Machine-learning estimates, not calculations

Calculations on P-6m2 MoP(0001) on Pm-3m SrMg(100) with ML-predicted r2SCAN+rVV10 yield a work of separation of 2.53 J/m². Calculations on cubic SrMg(111) deposited on trigonal MgBr2(0001) with ML-predicted r2SCAN+rVV10 (remark: this method failed a lab check: work of separation) yield a work of separation of 0.34 J/m². Calculations on P63/mmc AuSn(10-10) on Pnma AlO2H(100) with ML-predicted r2SCAN+rVV10 (remark: this method failed a lab check: work of separation) yield a work of separation of 0.38 J/m². Calculations on Pt(111) in contact with CaSnO3(001) with ML-predicted r2SCAN+rVV10 (remark: this method failed a lab check: a work of adhesion's change between two substrates) yield a work of separation of 1.64 J/m². Calculations on fcc Ni(111) deposited on bcc Na(100) with ML-predicted r2SCAN+rVV10 yield a work of separation of 1.39 J/m². With ML-predicted r2SCAN+rVV10, we obtain for rhombohedral KErTe2(0001) deposited on rhombohedral Bi2Te2Se(0001) a work of separation of 0.31 J/m². Calculations on hcp Os(0001) deposited on cubic LaPb3(110) with ML-predicted r2SCAN+rVV10 yield a work of separation of 2.62 J/m². Calculations on hcp Er(0001) deposited on orthorhombic FeSe2(101) with ML-predicted r2SCAN+rVV10 (remark: this method failed a lab check: work of separation) yield a work of separation of 3.39 J/m². With ML-predicted r2SCAN+rVV10, we obtain for tetragonal MoO2(101) deposited on fluorite CaF2(111) (remark: this method failed a lab check: work of separation) a work of separation of 1.09 J/m². Calculations on rhombohedral SrCN2(01-12) deposited on cubic BaF2(110) with ML-predicted r2SCAN+rVV10 yield a work of separation of 0.58 J/m². With ML-predicted r2SCAN+rVV10, we obtain for α-CdP2(110) deposited on rhombohedral CdCN2(11-20) a work of separation of 0.96 J/m². With ML-predicted r2SCAN+rVV10, we obtain for fcc Cu(111) deposited on chalcopyrite MgGeP2(110) (remark: this method failed a lab check: work of separation) a work of separation of 1.9 J/m². Calculations on hexagonal CuS(0001) deposited on ilmenite-type CaSnO3(0001) with ML-predicted r2SCAN+rVV10 (remark: this method failed a lab check: work of separation) yield a work of separation of 0.9 J/m². With ML-predicted r2SCAN+rVV10, we obtain for fluorite-type PtIn2(111) deposited on fcc Ni(100) a work of separation of 2.58 J/m². With ML-predicted r2SCAN+rVV10, we obtain for Chevrel-phase Mo3Te4(11-20) deposited on fcc Pt(111) a work of separation of 2.05 J/m². Calculations on cubic YSb(100) deposited on rhombohedral LiPb(10-11) with ML-predicted r2SCAN+rVV10 yield a work of separation of 0.79 J/m².